Estimates for ideal, clean interfaces

[estimated r2SCAN+rVV10] hexagonal Mg(0001)/hexagonal SrAs(101̄0) (remark: this method failed a lab check: work of separation): work of separation = 1.08 J/m²
[estimated r2SCAN+rVV10] monoclinic MoO₂(101̄)/cubic ScAl₃(111): work of separation = 2.81 J/m²
[estimated r2SCAN+rVV10] cubic Li₂S(110)/orthorhombic Sr₂Ta₂O₇(010): work of separation = 1.06 J/m²
[estimated r2SCAN+rVV10] Pd(001) on Pt-ended PtCoO2(0001) (delafossite structure) (remark: this method has passed no lab check, and failed one on pairs that react): work of separation = 4.78 J/m²